Cr(110)/PtSi(111) (MnP type) stack by ML-r²SCAN+rVV10 (remark: this method failed a lab check) => W_sep 3.69 J/m^2
ordered Ga0.25Al0.75N (Pm), Ge_Ga by an ML model of the study of a defect (r²SCAN, against HSE06's band edges) (remark: further charges may be stable) => E_f(defect) at EF = (EV + EC)/2 for the most favorable chemical potentials 0.40 eV
magnesium scandium vanadium oxide MgSc2VO6 (P1), calculated at 300 K by ML-r²SCAN+U => isotope-pure lattice thermal conductivity (LTC) 9.0 W m⁻¹ K⁻¹
barium yttrium silicide BaYSi2 (Pmn21), (110) surface plane by ML-DFT (r2SCAN) => work function φ 2.41 eV